ordered Ba₀.₅Sr₀.₅O₂ in P2₁/m / ML-r2SCAN / formation energy -2.05 eV/atom
TiTeSe₄ in Imma / ML-HSE06 / predicted band gap 0.49 eV
NiAsPt₂O₆ in R3 / ML-r2SCAN / shear modulus 77 GPa
TeO₃ (tellurium trioxide) in Pnma / ML-r2SCAN / hole mass 3.3 m_e